Machine-learning estimates, not calculations

| Crystal | Space group | Case | Functional | Remark | Result |
|---|---|---|---|---|---|
| monoclinic Ga$_{2}$O$_{3}$ | - | N-Mg pair (N$_{i}$–Mg$_{Ga}$) | estimated HSE06 hybrid DFT | shallow levels aren't counted | (2+/+) level relative to the valence band maximum 0.44 eV |
| hafnium oxide (HfO$_{2}$) | Pca2$_{1}$ | vacancy-Al pair (V$_{Hf}$–Al$_{Hf}$) | ML-predicted HSE06 hybrid DFT | shallow levels aren't counted | (2−/3−) level relative to the valence band maximum 1.96 eV |
| zinc-blende InP | F-43m | Ag on In's site next to Fe on In's site | ML-estimated HSE06 hybrid DFT | shallow levels aren't counted | (0/−) level relative to the valence band maximum 0.29 eV |
| HfZrO4 | Pc | W on Hf's site next to interstitial N, an ordered alloy | surrogate HSE06 hybrid DFT | shallow levels aren't counted | (3+/+) level relative to the valence band maximum 2.03 eV |
| wurtzite AlN | P6$_{3}$mc | P-As pair (P$_{Al}$–As$_{N}$) | ML-estimated HSE06 hybrid DFT | shallow levels aren't counted | (2+/0) level relative to the valence band maximum 3.73 eV |
| anatase TiO2 | I41/amd | Mg on Ti's site next to Nb on Ti's site | ML-HSE06 hybrid DFT | shallow levels aren't counted | (2+/+) level relative to the valence band maximum 0.71 eV |
| monoclinic ZrO$_{2}$ | - | Nb-Fe pair (Nb$_{Zr}$–Fe$_{Zr}$) | surrogate HSE06 hybrid DFT | shallow levels aren't counted | (−/2−) level relative to the valence band maximum 4.24 eV |
| HfSiO4 | I41/amd | Na on Hf's site next to interstitial F | ML-estimated HSE06 hybrid DFT | shallow levels aren't counted | (3−/4−) level relative to the valence band maximum 3.2 eV |
| beta-Si$_{3}$N$_{4}$ | - | vacancy-Hf pair (V$_{Si}$–Hf$_{Si}$) | ML-predicted HSE06 hybrid DFT | shallow levels aren't counted | (2−/3−) level relative to the valence band maximum 3.12 eV |
| Si-I | - | Cr-Cl pair (Cr$_{i}$–Cl$_{i}$) | ML-HSE06 hybrid DFT | shallow levels aren't counted | (2+/+) level relative to the valence band maximum 0.28 eV |
| theta-Al2O3 | C2/m | B on Al's site next to W on Al's site | ML-estimated HSE06 hybrid DFT | shallow levels aren't counted | (2+/+) level relative to the valence band maximum 2.81 eV |
| wurtzite GaN | P6$_{3}$mc | O-Mg pair (O$_{i}$–Mg$_{Ga}$) | ML-HSE06 hybrid DFT | shallow levels aren't counted | (+/0) level relative to the valence band maximum 0.21 eV |
| zincite (ZnO) | - | vacancy-Nb pair (V$_{Zn}$–Nb$_{Zn}$) | ML-predicted HSE06 hybrid DFT | shallow levels aren't counted | (+/0) level relative to the valence band maximum 2.44 eV |
| c-BN | - | Cu on B's site next to Cu on B's site | surrogate HSE06 hybrid DFT | shallow levels aren't counted | (3−/4−) level relative to the valence band maximum 4.37 eV |
| alpha-quartz GeO2 | P3121 | Mg on Ge's site next to P on Ge's site | estimated HSE06 hybrid DFT | shallow levels aren't counted | (2+/+) level relative to the valence band maximum 0.33 eV |
| cubic diamond (C) | - | Cu-vacancy pair (Cu$_{i}$–V$_{C}$) | ML-HSE06 hybrid DFT | shallow levels aren't counted | (0/−) level relative to the valence band maximum 2.45 eV |
| magnesium oxide (MgO) | Fm-3m | Ni-Na pair (Ni$_{i}$–Na$_{Mg}$) | surrogate HSE06 hybrid DFT | shallow levels aren't counted | (0/−) level relative to the valence band maximum 4.58 eV |
| zinc-blende GaAs | F-43m | Fe-vacancy pair (Fe$_{i}$–V$_{Ga}$) | surrogate HSE06 hybrid DFT | shallow levels aren't counted | (−/2−) level relative to the valence band maximum 0.6 eV |
| zinc-blende Si$_{0.5}$Ge$_{0.5}$ | F-43m | vacancy-In pair (V$_{Si}$–In$_{Si}$), an ordered alloy | ML-estimated HSE06 hybrid DFT | shallow levels aren't counted | (−/2−) level relative to the valence band maximum 0.66 eV |
| α-quartz SiO$_{2}$ | - | Na-Y pair (Na$_{i}$–Y$_{Si}$) | surrogate HSE06 hybrid DFT | shallow levels aren't counted | (+/0) level relative to the valence band maximum 1.23 eV |
| rhombohedral LaAlO$_{3}$ | - | Cl-Hf pair (Cl$_{i}$–Hf$_{Al}$) | surrogate HSE06 hybrid DFT | shallow levels aren't counted | (+/0) level relative to the valence band maximum 2.98 eV |
| sinoite (Si$_{2}$N$_{2}$O) | - | Ti-Te pair (Ti$_{Si}$–Te$_{O}$) | estimated HSE06 hybrid DFT | shallow levels aren't counted | (3+/2+) level relative to the valence band maximum 0.32 eV |